Surrogate-model predictions

At the ML-HSE06 level, the Zr_Si substitutional defect and the Sc-on-Si substitution on neighbouring sites in alpha-quartz SiO2 (space group P3221) shows a binding energy when E_F lies at the conduction band's bottom of -0.46 eV.
According to ML-estimated HSE06, Be on Al's site next to Y on Al's site in α-Al2O3 has a binding energy (positive if they attract) (Be_Al(+1) + Y_Al(+1) → Be_Al–Y_Al(+2)) of 0.62 eV.
According to ML-estimated HSE06, one Ta atom in place of a host Zr atom as a nearest neighbour of Ti on the Zr sublattice in Hf0.5Zr0.5O2 in hafnia's polar orthorhombic form, with Hf and Zr in alternate (001) planes has a binding energy (positive if they attract) (between neutral defects) of 1.19 eV.
According to surrogate HSE06, B substituting for Ge and Hf occupying one Ge site side by side in rutile GeO2 has a binding energy for E_F pinned at the valence band's top of 0.51 eV.
According to estimated HSE06, substitutional Ni on the C sublattice paired with a Si vacancy in 4H-SiC has a E_B (neutral) of 5.38 eV.
According to ML-HSE06, an interstitial Cl atom next to a single Cl interstitial in rutile SnO2 has a binding energy associated with Cl_i(+1) + Cl_i(+1) → Cl_i–Cl_i(+2) of 0.23 eV.
At the estimated HSE06 level, C on O's site next to interstitial vanadium (V, which isn't a vacancy) in monoclinic ZrO2 (space group P21/c) shows an association energy for C_O[2-] + vanadium_i[2+] -> (C_O–vanadium_i)[0] (positive means attraction) of 2.04 eV.
At the surrogate HSE06 level, lutetium substituting for hafnium paired with substitutional phosphorus on the hafnium sublattice in m-HfO2 shows a binding energy, neutral complex from neutral partners of 4.27 eV.